Surrogate-model predictions

Formula  Method  Remark  Ideal work of separation [J/m²]
TaAs(001) (I41md) on La(100) (Fm-3m)  ML-predicted r²SCAN+rVV10  -  3.37
YSe(100) (Fm-3m) on Ni3N(10-11) (P6322)  ML-predicted r²SCAN+rVV10  -  2.46
Rh(110) (Fm-3m) on PaAs(100) (Fm-3m)  ML-predicted r²SCAN+rVV10  -  4.42
AgAlTe2(101) (I-42d) on InGaSb2(100) (P-4m2) [zincblende (110)]  ML-predicted r²SCAN+rVV10  -  0.55
AlInP2(001) (P-4m2) [zincblende (100)] on K2Te(110) (Fm-3m)  ML-predicted r²SCAN+rVV10  -  0.81
CrB4(001) (Pnnm) on TaRu(101) (P4/mmm)  ML-predicted r²SCAN+rVV10  -  5.15
Co2FeAl(100) (Fm-3m) on CoGa(111) (Pm-3m)  ML-predicted r²SCAN+rVV10  -  3.9
CoSn2(110) (I4/mcm) on BeAl2O4(100) (Pnma)  ML-predicted r²SCAN+rVV10  this method failed a lab check: work of separation  1.53
AlP(100) (F-43m) on MoSe2(0001) (P63/mmc)  ML-predicted r²SCAN+rVV10  -  0.34
Fm-3m SnTe(100) on P-4m2 InGaSb2(001) [zincblende (100)]  ML-predicted r²SCAN+rVV10  -  0.75
YSi2(001) (I41/amd) on GaN(110) (F-43m)  ML-predicted r²SCAN+rVV10  this method failed a lab check: work of separation  1.72
ZrSi(111) (Cmcm) on Mo(100) (Im-3m)  ML-predicted r²SCAN+rVV10  -  4.05
ZrRh3(111) (Pm-3m) on Co(111) (Fm-3m)  ML-predicted r²SCAN+rVV10  -  4.14
Pnma PtSi(101) on I4/mmm Pt2Si(100)  ML-predicted r²SCAN+rVV10  -  2.72
Im-3m Fe(110) on I41/amd TbVO4(100)  ML-predicted r²SCAN+rVV10  this method failed a lab check: work of separation  1.43
Y(0001) on PbWO4(001) (scheelite structure)  ML-predicted r²SCAN+rVV10  this method failed a lab check: a work of adhesion's change between two substrates  2.09
P31c Ge3N4(10-10) on F-43m TiNiSn(110)  ML-predicted r²SCAN+rVV10  -  3.4
Ba2ZrO4(001) (I4/mmm) on ScF3(100) (Pm-3m)  ML-predicted r²SCAN+rVV10  -  0.36
Ta2GaC(0001) (P63/mmc) on YRh2(111) (Fd-3m)  ML-predicted r²SCAN+rVV10  -  4.04
W(100) (Im-3m) on MgPd(110) (Pm-3m)  ML-predicted r²SCAN+rVV10  -  3.36
Bi3Se4(0001) (R-3m) on Ti3O(0001) (P-31c)  ML-predicted r²SCAN+rVV10  -  3.26
CoAl(110) on W2C(111) (ζ-Fe2N structure)  ML-predicted r²SCAN+rVV10  this method has passed no lab check, and failed one on pairs that react  3.53
Pt(001) on VB(101)  ML-predicted r²SCAN+rVV10  this method has passed no lab check, and failed one on pairs that react  4.87
MgTe2(110) (Pa-3) on BeSe(110) (F-43m)  ML-predicted r²SCAN+rVV10  -  0.4
ScRh3(100) (Pm-3m) on InGaP2(112) (P-4m2) [zincblende (110)]  ML-predicted r²SCAN+rVV10  this method failed a lab check: work of separation  3.66
Pm-3m HfRu(100) on Pm-3m ZrRh3(100)  ML-predicted r²SCAN+rVV10  -  5.73
Mn3Ga(001) (I4/mmm) on CoSi(100) (P213)  ML-predicted r²SCAN+rVV10  -  3.5
Cu2GeTe3(101) (Imm2) on Ca2AsI(0001) (R-3m)  ML-predicted r²SCAN+rVV10  this method failed a lab check: work of separation  0.26
Ni2B(101) (I4/mcm) on YSi2(10-10) (P6/mmm)  ML-predicted r²SCAN+rVV10  -  4.18
CuS2(100) (Pa-3) on ScPd3(100) (Pm-3m)  ML-predicted r²SCAN+rVV10  -  2.38
AuSn(10-10) (P63/mmc) on LaCuOSe(100) (P4/nmm)  ML-predicted r²SCAN+rVV10  this method failed a lab check: work of separation  0.8
Au(111) (Fm-3m) on AlSb(110) (F-43m)  ML-predicted r²SCAN+rVV10  this method failed a lab check: work of separation  1.45